{"compound": "R3̄c Al₂O₃(112̄3) on R3̄m NaHF₂(011̄2)", "method": "ML-r²SCAN+rVV10", "remark": "this method failed a lab check", "work of separation [J/m²]": 1.32}
{"compound": "P4/mbm YB4(100) on R-3m Bi2GeTe4(0001)", "method": "ML-r²SCAN+rVV10", "remark": "this method failed a lab check", "work of separation [J/m²]": 1.46}
{"compound": "P4̄3m Cu₃VS₄(100) on Pm3̄m BaZrO₃(100)", "method": "ML-r²SCAN+rVV10", "remark": "this method failed a lab check", "work of separation [J/m²]": 1.11}
{"compound": "F4̄3m SiC(110) on P6₃/m Ti₃Se₄(112̄0)", "method": "ML-r²SCAN+rVV10", "remark": "this method failed a lab check", "work of separation [J/m²]": 1.34}
{"compound": "Pm-3m NiAl(110) on I41md TaP(001)", "method": "ML-r²SCAN+rVV10", "remark": "this method failed a lab check", "work of separation [J/m²]": 4.14}
{"compound": "Pnma YScO₃(001) on P6₃mc ZnO(112̄0)", "method": "ML-r²SCAN+rVV10", "remark": "this method failed a lab check", "work of separation [J/m²]": 2.03}
{"compound": "F4̄3m InAs(110) on I4/mmm Bi₂O₂Se(112), coincidence cell 2", "method": "ML-r²SCAN+rVV10", "remark": "this method failed a lab check", "work of separation [J/m²]": 0.64}
{"compound": "P-3m1 SiTe2(0001) on Pm-3m ScPt3(111)", "method": "ML-r²SCAN+rVV10", "remark": "this method failed a lab check", "work of separation [J/m²]": 1.89}
{"compound": "R3̄m RbSmS₂(0001) on P6₃/mmc WB₂(0001)", "method": "ML-r²SCAN+rVV10", "remark": "this method failed a lab check", "work of separation [J/m²]": 0.42}
{"compound": "P63mc BeO(10-10) on Pnna GeAsSe(001)", "method": "ML-r²SCAN+rVV10", "remark": "this method failed a lab check", "work of separation [J/m²]": 0.36}
{"compound": "R3̄m RbYS₂(101̄4) on Fm3̄m BaF₂(110)", "method": "ML-r²SCAN+rVV10", "remark": "this method failed a lab check", "work of separation [J/m²]": 0.73}
{"compound": "Fm3̄m NaBr(100) on Im3̄m Cr(100), coincidence cell 2", "method": "ML-r²SCAN+rVV10", "remark": "this method failed a lab check", "work of separation [J/m²]": 0.59}